Estimates for ideal, clean interfaces

Within surrogate r2SCAN+rVV10, Im-3m V(110) on I4/mcm Mo5Si3(110) is found to have a W_sep of 5.04 J m⁻².
Al(111) on top of BaZnF₄(110) was studied in surrogate r2SCAN+rVV10 (remark: this method failed a lab check: work of separation), where its W_sep equals 0.78 J m⁻².
Fm-3m Rh(100) on Pm-3m RuAl(100) was studied in surrogate r2SCAN+rVV10, where its W_sep equals 4.95 J m⁻².
Y₂C(0001) on top of ScB₂(101̄1) was studied in surrogate r2SCAN+rVV10, where its W_sep equals 2.41 J m⁻².
TaB(111) on top of AlN(112̄0) was studied in surrogate r2SCAN+rVV10 (remark: this method failed a lab check: work of separation), where its W_sep equals 2.23 J m⁻².
NbSi₂(0001) (C40 type) covered by Zr(0001) was studied in surrogate r2SCAN+rVV10 (remark: this method has passed no lab check, and failed one on pairs that react), where its W_sep equals 4.2 J m⁻².
Within surrogate r2SCAN+rVV10, GaGeTe(0001) on top of KAuO₂(001) is found to have a W_sep of 0.19 J m⁻².
P21/m MoTe2(001) on Pm-3n Nb3Pt(111) was studied in surrogate r2SCAN+rVV10, where its W_sep equals 2.43 J m⁻².
Pd(111) on top of ZnAl₂O₄(111) was studied in surrogate r2SCAN+rVV10 (remark: this method failed a lab check: work of separation), where its W_sep equals 2.52 J m⁻².
Within surrogate r2SCAN+rVV10, Pnma YScO3(110) on Cmc21 Mg2PN3(100) is found to have a W_sep of 1.89 J m⁻².
Fm-3m Au(111) on I-42m Cu2ZnGeSe4(101) was studied in surrogate r2SCAN+rVV10 (remark: this method failed a lab check: work of separation), where its W_sep equals 1.2 J m⁻².
C(111) (diamond structure) covered by Zr(0001) was studied in surrogate r2SCAN+rVV10 (remark: this method failed its lab check), where its W_sep equals 2.96 J m⁻².
Within surrogate r2SCAN+rVV10, Ta₂Si(101) on top of NdHg(100) is found to have a W_sep of 2.91 J m⁻².
Within surrogate r2SCAN+rVV10, NaScO₂(0001) on top of K₃Bi(101̄0) is found to have a W_sep of 0.98 J m⁻².
TiAl₃(112) on top of CaZnF₄(001) was studied in surrogate r2SCAN+rVV10 (remark: this method failed a lab check: work of separation), where its W_sep equals 1.14 J m⁻².
Within surrogate r2SCAN+rVV10, InGaP₂(001) [zincblende (100)] on top of Na₂O(110) is found to have a W_sep of 1.54 J m⁻².
PaAs(100) on top of CdZnTe₂(001) [zincblende (100)] was studied in surrogate r2SCAN+rVV10 (remark: this method failed a lab check: work of separation), where its W_sep equals 0.74 J m⁻².
VIr₃(100) on top of BiGaO₃(001) was studied in surrogate r2SCAN+rVV10 (remark: this method failed a lab check: work of separation), where its W_sep equals 2.42 J m⁻².
Ru(0001) on ZrSiO4(101) (zircon structure) was studied in surrogate r2SCAN+rVV10 (remark: this method failed a lab check: a work of adhesion's change between two substrates), where its W_sep equals 1.38 J m⁻².
Within surrogate r2SCAN+rVV10, Pm-3m Ni3Si(111) on R-3m Sr3V2O8(0001) (remark: this method failed a lab check: work of separation) is found to have a W_sep of 0.61 J m⁻².
P63/mmc Re(10-11) on P4/mbm RbAlF4(100) was studied in surrogate r2SCAN+rVV10 (remark: this method failed a lab check: work of separation), where its W_sep equals 0.52 J m⁻².
TiGa₃(112) on top of CdGeAs₂(100) was studied in surrogate r2SCAN+rVV10 (remark: this method failed a lab check: work of separation), where its W_sep equals 1.29 J m⁻².
Within surrogate r2SCAN+rVV10, R-3m Sr2NI(10-14) on R-3 ZnSnF6(01-12) is found to have a W_sep of 0.65 J m⁻².
Ta₄N₅(100) on top of TiN(100) was studied in surrogate r2SCAN+rVV10, where its W_sep equals 1.91 J m⁻².